# Estimates from a network trained on simulations

## Ca2Ru5B4 in Fmmm, #69
ML-DFT-r2SCAN results
plasma frequency: 3.2 eV

## Y5Pt2 in C2/c
ML-DFT-r2SCAN results
plasma frequency: 1.8 eV